Calculated results with some random noise added

Formula	Case	Functional	Remark	Result
low quartz (SiO2)	(C_O + Ge_Si) complex	approximate HSE06	C_O–Ge_Si can rearrange into a lower defect	(−/2−) CTL above the VBM 5.31 eV
ferroelectric orthorhombic HfO2	(C_O + C_O) complex	approximate HSE06	a level of C_O–C_O may be missing	(0/−) CTL above the VBM 3.72 eV
baddeleyite (ZrO2)	(Mg_Zr + Sc_Zr) complex	approximate HSE06	-	(−/3−) CTL above the VBM 2.02 eV